Within ML-r2SCAN, SrPd₃Si (Imma) is found to have an elastic constant (C13) of 86 GPa.
Within ML-r2SCAN, Sb2Ru5SnSi2 (Pm) is found to have an elastic constant (C13) of 131 GPa.
Within ML-r2SCAN, Sr₂LaZn₂Ga₇Pd₁₃ (P4/mmm) is found to have an elastic constant (C13) of 86 GPa.
Within ML-r2SCAN, Sc3Ru2PtIr3 (P-62m) is found to have an elastic constant (C13) of 156 GPa.
Within ML-r2SCAN, Sc5TiZn4 (R3m) is found to have an elastic constant (C13) of 34 GPa.
Within ML-r2SCAN, Nb₃W₂Ta₂ (R3̄m) is found to have an elastic constant (C13) of 176 GPa.
Mn₂MgB₂ (I4/mmm) was studied in ML-r2SCAN, where its elastic constant (C13) equals 55 GPa.
Within ML-r2SCAN, TcPt₄W (I4/mmm) is found to have an elastic constant (C13) of 212 GPa.
Within ML-r2SCAN, BaYPt₂Zn₂ (P3̄m1) is found to have an elastic constant (C13) of 50 GPa.
Within ML-r2SCAN, Rh₂Pt₃ (I4/mmm) is found to have an elastic constant (C13) of 203 GPa.
LaAgCu₂F₈ (I4̄) was studied in ML-r2SCAN, where its elastic constant (C13) equals 53 GPa.
Within ML-r2SCAN+rVV10, Sc₈CTe₃S₃ (R3̄m) is found to have an elastic constant (C13) of 50 GPa.
Within ML-r2SCAN, Ca5Mo3O14 (P21/m) is found to have an elastic constant (C13) of 76 GPa.
CaHf₄ZrAs₂N (Pm) was studied in ML-r2SCAN, where its elastic constant (C13) equals 68 GPa.
Within ML-r2SCAN+rVV10, ordered W₁.₅Mo₀.₅SeN₃ (P6̄m2) is found to have an elastic constant (C13) of 32 GPa.
LaGd₃CuO₂ (P2/m) was studied in ML-r2SCAN, where its elastic constant (C13) equals 53 GPa.
C₄H₁₄HgN₂O₁₀P₂ (P2₁) was studied in ML-r2SCAN+rVV10, where its elastic constant (C13) equals 27 GPa.
Within ML-r2SCAN+U, SnVO₂ (P1̄) is found to have an elastic constant (C13) of 71 GPa.
Within ML-r2SCAN, Ca8Mn3N8 (C2/m) is found to have an elastic constant (C13) of 46 GPa.
Within ML-r2SCAN, Sc₃₅Ti₃Nb₁₁Sn₂₁Mo₂ (P4/nmm) is found to have an elastic constant (C13) of 54 GPa.
Ti₄CuSi₅ (P4/m) was studied in ML-r2SCAN, where its elastic constant (C13) equals 96 GPa.
YbPdSn₂ (Cmcm) was studied in ML-r2SCAN, where its elastic constant (C13) equals 63 GPa.
Within ML-r2SCAN+rVV10, CaGeSe₂ (P2/m) is found to have an elastic constant (C13) of 28 GPa.
O₄FeGa₃ (R3̄m) was studied in ML-r2SCAN, where its elastic constant (C13) equals 93 GPa.